* Ba$_{4}$In$_{2}$Se$_{5}$Te$_{2}$ [P4/mbm], S$_{\mathrm{Te}}$: ML-r2SCAN+rVV10 with HSE06 band edges (remark: further charges may be stable) (0/-1) acceptor level above the valence band 2.44 eV
* O$_{3}$Y$_{2}$ [Ia$\bar{3}$], C$_{\mathrm{O}}$: ML-DD-RSH-CAM (remark: further charges may be stable) (0/-1) acceptor level above the valence band 4.55 eV
* Na2PO2N [P-3], P vacancy: ML-DD-RSH-CAM (remark: further charges may be stable) (0/-1) acceptor level above the valence band 4.64 eV
* CdGa4As4S [R3m], N on S's site: ML-r2SCAN with HSE06 band edges (remark: further charges may be stable) (0/-1) acceptor level above the valence band 0.03 eV
* SiS2 [I-42d], Ag on Si's site: ML-HSE06 hybrid DFT (remark: further charges may be stable) (0/-1) acceptor level above the valence band 1.23 eV
* Be$_{2}$STe [I$\bar{4}$2d], N$_{\mathrm{Te}}$: ML-r2SCAN with HSE06 band edges (remark: further charges may be stable) (0/-1) acceptor level above the valence band 0.17 eV
* Pr$_{2}$(HPO$_{3}$)$_{3}$·H$_{2}$O [P2$_{1}$/c], Ca$_{\mathrm{Pr}}$: ML-HSE06 hybrid DFT (remark: further charges may be stable; 4f levels left out) (0/-1) acceptor level above the valence band 0.78 eV
* P2TeS8 [C2/m], P on Te's site: ML-r2SCAN+rVV10 with HSE06 band edges (remark: further charges may be stable) (0/-1) acceptor level above the valence band 0.93 eV
* O$_{8}$P$_{2}$W [C2/m], Nb$_{\mathrm{W}}$: ML-r2SCAN+rVV10 with HSE06 band edges (remark: further charges may be stable) (0/-1) acceptor level above the valence band 1.35 eV
* MgO [Pa$\bar{3}$], H$_{\mathrm{i}}$: ML-DD-RSH-CAM (remark: further charges may be stable) (0/-1) acceptor level above the valence band 6.22 eV
* AlInSb$_{2}$ [R3m], B$_{\mathrm{In}}$: ML-HSE06 hybrid DFT (remark: further charges may be stable) (0/-1) acceptor level above the valence band 1.09 eV
* Sr3Ga2N4 [C2/c], Mg on Ga's site: ML-r2SCAN with HSE06 band edges (remark: further charges may be stable) (0/-1) acceptor level above the valence band 0.41 eV